Compound	Method	Density [g/cm³]
glassy As–Sb–Se (28 at.% As, 13 at.% Sb and 59 at.% Se)	an ML model of a learned potential	4.54